Surrogate-model predictions

Formula; Space group; System; Method; Result
monoclinic hafnium oxide; -; Ni-on-Hf substitution next to a Si-on-O substitution; surrogate DFT-HSE06; binding energy Eb (isolated defects minus complex) for neutral pair from neutral constituents 5.92 eV
4H-silicon carbide; P6_3mc, #186; Cl-on-C substitution next to a Ti-on-Si substitution; ML-predicted DFT-HSE06; binding energy Eb (isolated defects minus complex) for Cl_C³⁺ + Ti_Si⁰ → (Cl_C-Ti_Si)³⁺ 0.95 eV
α-quartz silica; P3_221, #154; S-on-O substitution next to an interstitial Cr atom; ML-predicted DFT-HSE06; binding energy Eb (isolated defects minus complex) for neutral pair from neutral constituents 0.48 eV
wurtzite gallium nitride; P6_3mc, #186; Si-on-Ga substitution next to a W-on-Ga substitution; estimated DFT-HSE06; binding energy Eb (isolated defects minus complex) for Fermi energy at mid-gap -0.67 eV
zinc-blende gallium arsenide; -; interstitial Cl atom next to an interstitial Ni atom; ML-predicted DFT-HSE06; binding energy Eb (isolated defects minus complex) for Fermi energy at the valence band edge 0.12 eV
HZO (HfZrO4); Pc, #7; Na-on-Hf substitution next to an interstitial Fe atom, ordered alloy; ML-estimated DFT-HSE06; binding energy Eb (isolated defects minus complex) for Na_Hf³⁻ + Fe_i³⁺ → (Na_Hf-Fe_i)⁰ 2.62 eV
theta-alumina; -; Mg-on-Al substitution next to an interstitial C atom; ML-predicted DFT-HSE06; binding energy Eb (isolated defects minus complex) for Mg_Al⁻ + C_i²⁺ → (Mg_Al-C_i)⁺ 1.52 eV